Surrogate-model predictions for possibly hypothetical materials (not first-principles results)

actinium beryllium oxide Ac₂BeO₄ (space group I4₁/a)
functional: ML-DFT (r2SCAN)
hole mass: 2.34 m_e

Fr2TlInBr6 (space group Fm-3m)
functional: ML-r²SCAN+rVV10
hole mass: 0.54 m_e

As₅Cd₃Fr₃HgK₄ (space group P3̄m1)
functional: ML-r²SCAN+rVV10
hole mass: 0.87 m_e

F₂Fr₃O₄Rb₂V (space group P3)
functional: ML-DFT (r2SCAN)
hole mass: 9.8 m_e

zinc zirconium oxide Zn₃ZrO₅ (space group Pc)
functional: ML-DFT (r2SCAN)
hole mass: 2.38 m_e

Bi₃HgPS₂Se₅ (space group P1̄)
functional: ML-DFT (r2SCAN)
hole mass: 1.08 m_e

AsBi₃In₉Na₃O₂₄ (space group P4₂/mmc)
functional: ML-r²SCAN+U
hole mass: 4.0 m_e

lanthanum scandium silver selenide LaSc₄AgSe₈ (space group P1)
functional: ML-r²SCAN+rVV10
hole mass: 0.72 m_e